# Predictions of a model fitted to DFT (not simulated directly)

- amorphous Lu2O3-doped SrO (6.4 mol% Lu2O3): ML-r2SCAN+rVV10 (remark: a learned potential made the glass) Young's modulus 55 GPa
- MgNdAlO4 (magnesium neodymium aluminum oxide) [Cmcm], (010) slab: ML-RPBE adsorption energy of H by RPBE 1.00 eV
- BaTiO3/Sr0.5Ca0.5ZrO3 on BaTiO3(001): an ML model of a dielectric-dependent hybrid with spin–orbit coupling (remark: this method failed a lab check) hole barrier from the first layer into the second 0.86 eV
- film of tetragonal ZnF2(100) on cubic antiperovskite Ca3PN(110): ML-r2SCAN+rVV10 with HSE06 band edges valence offset (film less substrate) -5.47 eV
- Al4Ni4Ir2Ru9W [P4/mmm]: ML-r2SCAN bulk modulus 265 GPa
- La3Sb2Te [P-3m1]: ML-r2SCAN+rVV10 plasma frequency 3.16 eV
- InGaAs (In content 6.25%)/ZnMgSe (Zn content 81.25%) heterostructure on a (001) GaAs substrate: ML-HSE06 with spin–orbit coupling (remark: this method failed a lab check) hole barrier from the first layer into the second 1.08 eV
- BaAu2SiS4 [P422], (210) slab: ML-r2SCAN surface energy 0.34 J/m2
- ScAl3F12 (scandium aluminum fluoride) [R-3c]: ML-r2SCAN predicted band gap 7.08 eV
- Y3SiSnSb2 [Immm]: ML-r2SCAN predicted band gap 0.00 eV
- film of trigonal CaI2(0001) on cubic ZnS(100): ML-r2SCAN+rVV10 with HSE06 band edges valence offset (film less substrate) -1.30 eV
- MgSe (magnesium selenide) [F-43m], Se vacancy (V_Se): ML-HSE06 (remark: further charges may be stable) transition level above valence band (0/-1) 3.75 eV
- ordered Rb1.5Li1.5FeF6 [P1]: ML-r2SCAN, quasi-harmonic to first order mean linear thermal expansion at 300 K by r2SCAN 32.8 10⁻⁶/K
- BaSm2Fe2O7 (barium samarium iron oxide) [I4/mmm]: ML-r2SCAN static dielectric constant 31.8
- Rh4SnTe3 (rhodium tin telluride) [P6_3/mmc]: ML-r2SCAN formation energy -0.38 eV/atom
- La9Nb5Al3N7 (lanthanum niobium aluminum nitride) [P4mm], (101) slab: ML-r2SCAN surface energy 1.24 J/m2
- ordered MgS0.5Se0.5 [Cm], S on the Se site (S_Se), in the growth that favours it most: ML-r2SCAN+rVV10 with HSE06 band edges (remark: further charges may be stable) formation energy with Fermi level in mid gap 0.02 eV
- YCu2 on CdS(10-10): ML-r2SCAN interface energy -1.61 J/m²
- PbNbIO6 [Pmn2_1]: ML-r2SCAN predicted band gap 2.88 eV
- monoclinic In6S7(001) with a cubic ZrMo2(111) overlayer: ML-r2SCAN+rVV10 (remark: this method failed a lab check) work of separation 3.24 J/m²
- In2AsP/a-Ta0.9Si0.1O2.45 interface: ML-r2SCAN with hybrid band edges (remark: a learned potential made the glass; this method failed a lab check) electron barrier 2.23 eV
- LiNbN2 (lithium niobium nitride) [P6_3/mmc], neutral N vacancy (V_N), N-rich: ML-r2SCAN formation energy 2.22 eV
- SrPoO3 [R3m]: ML-r2SCAN formation energy -1.89 eV/atom
- LaScO3/La0.5Y0.5LuO3 on LaScO3(001): an ML model of a dielectric-dependent hybrid with spin–orbit coupling (remark: this method failed a lab check) hole barrier from the first layer into the second -0.44 eV